Machine-learning estimates, not calculations

With estimated HSE06, we obtain for the nearest-neighbour pair of the As-on-B substitution and one Y atom in place of a host B atom in bulk hexagonal BN an association energy for As_B(0) + Y_B(0) → As_B–Y_B(0) of 0.46 eV.
With ML-estimated HSE06, we obtain for a single F interstitial as a nearest neighbour of a single Mg atom replacing Hf in polar orthorhombic HfO2 a binding energy with the Fermi level at mid-gap of 0.05 eV.
With ML-estimated HSE06, we obtain for B substituting for In and one Hf atom in place of a host Ga atom side by side in InGaZnO4 (P2/m) (an ordered alloy) a binding energy evaluated at the valence band's top of 0.04 eV.
Calculations on the In_Si substitutional defect as a nearest neighbour of the F interstitial in hafnon, HfSiO4 with ML-predicted HSE06 yield a pair binding energy for a Fermi level at the conduction band's bottom of 0.07 eV.
With ML-estimated HSE06, we obtain for Cl on O's site next to interstitial K in monoclinic ZrO2 a binding energy of the complex formed via Cl_O(-1) + K_i(+1) → Cl_O–K_i(0) of 0.52 eV.
Calculations on Al substituting for Si paired with Br on the Si sublattice at nearest-neighbour distance in 4H-SiC with surrogate HSE06 yield a Fermi-level-dependent binding energy at the conduction band's bottom of -0.14 eV.
With estimated HSE06, we obtain for Ta on the Al sublattice in the first coordination shell of Sc on the Al sublattice in θ-Al2O3 a binding energy (attraction positive) for Sc_Al(0) + Ta_Al(0) → Sc_Al–Ta_Al(0) of 0.37 eV.
With ML-HSE06, we obtain for one Y atom in place of a host Ga atom immediately neighbouring Re occupying one Ga site in hexagonal GaN an association energy for Re_Ga(0) + Y_Ga(0) → Re_Ga–Y_Ga(0) of 0.24 eV.
Calculations on a complex of one B atom in place of a host Zn atom and the Y-on-Zn substitution at nearest-neighbour separation in wurtzite ZnO with ML-HSE06 yield a binding energy in the neutral charge state of -0.21 eV.
Calculations on the Mg_Hf-Mg_Zr pair in Hf0.5Zr0.5O2 in hafnia's polar orthorhombic form, with Hf and Zr in alternate (001) planes with ML-estimated HSE06 yield a binding energy when E_F lies at the host's own trapped hole's level of 0.97 eV.
With ML-estimated HSE06, we obtain for a complex of substitutional Cl on the O sublattice and a La_Zr substitution in zircon, ZrSiO4 a binding energy (positive if they attract) (between neutral defects) of 5.99 eV.
Calculations on an extra, interstitial Co atom beside a Fe atom occupying a Ga site in CuAu-I ordered InGaAs2 (P-4m2) (an ordered alloy) with ML-estimated HSE06 yield a binding energy (positive if they attract) (Fe_Ga(0) + Co_i(+1) → Fe_Ga–Co_i(+1)) of 0.53 eV.
Calculations on Mn at an interstitial site with a single Cr interstitial as its nearest neighbour in diamond with surrogate HSE06 yield a binding energy (positive if they attract) (Fermi level at the conduction band's bottom) of 2.98 eV.
With surrogate HSE06, we obtain for a complex of a Mo atom occupying an Al site and interstitial C in rhombohedral LaAlO3 a reaction energy gain for Mo_Al(+1) + C_i(-1) → Mo_Al–C_i(0) of 1.3 eV.
Calculations on a single Zn atom replacing Ga directly beside Ti on the Ga sublattice in zinc-blende GaAs with ML-HSE06 yield a complex binding energy for total charge -1 of 0.04 eV.
Calculations on the O_Si-Co_i pair in Si-I with estimated HSE06 yield a binding energy with pair and constituents neutral of 1.6 eV.
Calculations on the nearest-neighbour pair of the Mg-on-Ti substitution and a single Ge atom replacing Ti in rutile (TiO2) with estimated HSE06 yield a complex binding energy, Ge_Ti(0) + Mg_Ti(0) → Ge_Ti–Mg_Ti(0) of 0.17 eV.
With ML-estimated HSE06, we obtain for C substituting for Al immediately neighbouring substitutional Cu on the Al site in cubic AlAs a pair binding energy for a Fermi level at the conduction band's bottom of 0.01 eV.
With surrogate HSE06, we obtain for Ba substituting for Ga immediately neighbouring substitutional F on the O site in β-Ga2O3 a binding energy (positive if they attract) (between neutral defects) of 4.01 eV.
With ML-estimated HSE06, we obtain for Be on Si's site next to Mg on Si's site in quartz (SiO2) (P3221) an equilibrium binding energy at the conduction band's bottom of -2.76 eV.
Calculations on a complex of substitutional Mn on the In site and an empty In lattice site at nearest-neighbour separation in bixbyite In2O3 with surrogate HSE06 yield a binding energy (positive if they attract) (Mn_In(0) + v_In(-1) → Mn_In–v_In(-1)) of 0.79 eV.
With ML-estimated HSE06, we obtain for Be at a site normally held by Mo next to substitutional Si on the S site in 2H-MoS2 (P63/mmc) a charge-neutral pair binding energy of 2.08 eV.
With ML-estimated HSE06, we obtain for a complex of a Be_Ge substitution and a C interstitial in zinc-blende SiGe (F-43m) (an ordered alloy) a pair binding energy for a Fermi level at the conduction band's bottom of 0.51 eV.
With surrogate HSE06, we obtain for a nearest-neighbor pair of Cl in place of one S atom and B on the Zn site in zinc-blende ZnS a binding energy of the neutral pair of 1.46 eV.